Predictions of a model fitted to DFT for possibly hypothetical materials (not simulated directly).

compound & symmetry & method & E_surf [J/m²] \\
\hline
MgZnGe2Sb4(112) & P4mm & ML-r2SCAN+rVV10 & 0.55 \\